{"formula": "CaLi₂", "sg": "Imma, no. 74", "xc": "ML-r²SCAN", "longitudinal acoustic velocity [km/s]": 4.76}
{"formula": "C8H8SmClO9", "sg": "Cmcm", "xc": "ML-r2SCAN+rVV10", "density ρ [g/cm^3]": 2.46}